{"formula": "AcTeF", "sg": "P63/mmc, No. 194", "xc": "ML-r2SCAN", "phonon band center [cm^-1]": 138}